Properties predicted by machine learning for materials that may not exist (not first-principles results):

KAgTeSe (space group Cmc21); ML-r2SCAN; predicted band gap: 0.28 eV
a-Hf0.78Sc0.16Si0.06O1.42N0.333; ML-r2SCAN+rVV10 (remark: a learned potential made the glass); formation energy E_f: -3.29 eV atom⁻¹
bcc Na(110)/orthorhombic K2PtS2(001) interface; ML-r2SCAN+rVV10 (remark: this method failed a lab check); work of separation W_sep: 0.31 J m⁻²
C4H14CuK2N6O8 (space group P21/c); ML-r2SCAN+rVV10; me*: 30 m_0